NiSrO2 [No. 166], iron at the nickel position (Fe_Ni); ML-r2SCAN with HSE06 band edges (remark: further charges may be stable); transition level ε(0/-) measured from the VBM: 3.49 eV
Mo7Ir (101) surface [No. 139]; ML-r²SCAN; specific surface energy: 3.11 J m⁻²
W3Mn2B4 [No. 44]; ML-r²SCAN; predicted E_g: 0.00 eV
a-Al0.58Sc0.23B0.19O0.66N0.56; ML-r2SCAN with HSE06's shift (remark: a learned potential made the glass; this method failed a lab check); predicted Tauc gap: 4.33 eV
PtAl7F24 [No. 2]; ML-r²SCAN (remark: without LO-TO splitting); highest-frequency Γ mode without LO–TO splitting: 760 cm^-1
La2AgRh4Si3 [No. 115]; ML-r²SCAN; predicted E_g: 0.00 eV
interface between copper(111) and hafnium silicate (100); ML-r2SCAN+rVV10 with HSE06 band edges; n-SBH: 2.67 eV
Al0.5625Ga0.4375As0.9375P0.0625/Al0.125Ga0.875As on InP(001); ML-HSE06 + spin-orbit coupling (remark: this method failed a lab check); CBM of the second layer relative to the first layer: -0.38 eV
Cs3NbSe4 [No. 217]; ML-HSE; predicted E_g: 2.91 eV
zircon terbium vanadate (100) on a trigonal Ge2As2Te5(0001) substrate; ML-r2SCAN+rVV10 with HSE06 band edges (remark: 4f levels left out); VBM of the film relative to the substrate: -3.72 eV
Sc3ZnC (111) surface [No. 221]; ML-RPBE; O adsorption energy (RPBE): -3.16 eV
a-Al2O3–Ta2O5–La2O3 (53 mol% Al2O3, 29 mol% Ta2O5, 18 mol% La2O3); ML-r2SCAN with HSE06's shift (remark: a learned potential made the glass; this method failed a lab check); predicted Tauc gap: 5.15 eV
TlScHf2S6 [P-31m], Pb on Tl's site; ML-r2SCAN+rVV10 with HSE06 band edges (remark: further charges may be stable); transition level ε(+/0) measured from the VBM: 1.87 eV
crystalline W3Mg on amorphous Al2O3 with 7 O/nm² between them; ML-r²SCAN (remark: a learned potential made the glass; this method failed a lab check); metal gate effective work function: 4.01 eV
a-Si67Te33 (at.%); ML-r2SCAN with HSE06's shift (remark: a learned potential made the glass; this method failed a lab check); predicted Tauc gap: 1.02 eV
Rb2CoNiAg4O5 [P-1]; ML-r2SCAN+U and HSE06; total (electronic + ionic) dielectric constant: 7.9
solid solution of iron in silver at a temperature of 850 K; ML-r²SCAN; grain boundary segregation free energy: -0.10 eV
NaTl2Sc3F12 (01-12) surface [No. 166], from the bulk band edges; ML-r2SCAN+U; ionisation energy: 7.64 eV
Ti8Nb3SbO26 [No. 10]; ML-r2SCAN+U; m_h*: 3.09 mₑ
LaPuMg2Sb2O2 [No. 10]; ML-HSE; predicted E_g: 0.85 eV
ZnGaAl4As5Te [No. 31]; ML-r²SCAN; shear elastic modulus: 40.2 GPa
K2TiF6 [No. 225]; ML-r2SCAN+U (remark: without LO-TO splitting); highest-frequency Γ mode without LO–TO splitting: 632 cm^-1
Sr3Mn2TaO9 [No. 164]; ML-HSE; predicted E_g: 0.00 eV
tetragonal pentamolybdenum trisilicide (100) deposited on cubic zirconium carbide (100); ML-r2SCAN+rVV10 (remark: this method failed a lab check); separation work: 3.09 J m⁻²
a-Ga5Ge11Sb17Se67 (at.%); ML-HSE (remark: a learned potential made the glass); predicted bandgap without tail states: 2.03 eV
Cd2TaAsO7 [No. 91]; ML-HSE; predicted E_g: 3.52 eV
Ba2NbS3N [No. 71]; ML-r²SCAN; m_h*: 0.62 mₑ
a-Ti50Nb41Pu4Se5 (at.%); ML-r2SCAN with HSE06's shift (remark: a learned potential made the glass; this method failed a lab check); predicted Tauc gap: 2.77 eV
PdAlGeIrTe2 [P21/c]; ML-r2SCAN+rVV10; m_h*: 0.43 mₑ
SrHg2F8 [I422], (100) surface; ML-r²SCAN; specific surface energy: 0.24 J m⁻²
Mn4Cu2In5 (10-1) surface [No. 10]; ML-RPBE; O adsorption energy (RPBE): -0.17 eV
monolayer HfSe2 on TiC(100); ML-r2SCAN+rVV10 with HSE06 band edges (remark: this method failed a lab check); n-SBH: 0.24 eV